Properties predicted by machine learning for known or invented materials (not calculations).

Task: estimate the ML-r2SCAN result for Ni₅Ru₆Sb in P6̄m2, No. 187.
Answer: bare plasma frequency ωpl 3.59 eV

Q: What does ML-r2SCAN give for Y₅Ge₆ in Cmmm, No. 65?
A: The bare plasma frequency ωpl is 3.29 eV.

Q: What does ML-r2SCAN give for SrCu4P2 in R-3m?
A: The bare plasma frequency ωpl is 3.06 eV.

Q: What does ML-r2SCAN give for Rh₂Ir₉Pt in P4/mmm, No. 123?
A: The bare plasma frequency ωpl is 7.98 eV.

Task: estimate the ML-r2SCAN result for Zr₁₂Al₂Pd₅Au₅ in P3m1, No. 156.
Answer: bare plasma frequency ωpl 1.89 eV

Q: What does ML-r2SCAN give for ZrTa2Ir in F-43m?
A: The bare plasma frequency ωpl is 5.03 eV.

Q: What does ML-r2SCAN give for IrRuZn₄ in C2/m, No. 12?
A: The bare plasma frequency ωpl is 4.50 eV.

Task: estimate the ML-r2SCAN result for TiAlZnFe₂Pt in I4̄m2, No. 119.
Answer: bare plasma frequency ωpl 2.89 eV